Read every value below as a machine-learned estimate of what the stated method would give, not as a calculation or measurement. Some random noise has been added.

ML-estimated HSE06 puts the binding energy (positive = bound) for neutral defects for F on Ge's site next to Hf on Si's site in zinc-blende SiGe (F-43m, an ordered alloy) at 3.3 eV.
The ML-estimated HSE06 number for the interstitial-to-cluster binding energy of a vacancy with two Al on neighbouring lattice sites in diamond cubic Si (Fd-3m) with an extra Mn atom between lattice sites attached (remark: all defects neutral) is 3.01 eV.
We consider the Sc_{Ge}–H_{i} complex in zincblende Si0.5Ge0.5 (chemically ordered alloy), for which the ML-estimated HSE06 complex binding energy (energy released on pairing) for neutral defects is 1.96 eV.
In the ML-estimated HSE06 description of the chromium-nickel pair (Cr_i–Ni_i) in zinc-blende SiGe (ordered mixed crystal), the binding energy of the complex (neutral pair from neutral constituents, isolated defects minus complex) is 0.73 eV.
The ML-estimated HSE06 prediction for the E_b (neutral defects, energy released on pairing) of the Pt-Ta pair (Pt_{i}–Ta_{i}) in zinc-blende Si0.5Ge0.5 (F-43m, #216, compositionally ordered alloy) is 1.2 eV.
Checked the ML-estimated HSE06 binding energy (positive if they attract) (between neutral defects) for an In–Hf defect pair (InGe–HfSi) in zinc-blende Si₀.₅Ge₀.₅ (chemically ordered alloy) and got -0.3 eV.
Checked the ML-estimated HSE06 stepwise interstitial binding energy for the complex formed when the C interstitial joins a complex of one vacancy and four Be on adjoining lattice sites in α-germanium (remark: all defects neutral) and got 3.1 eV.
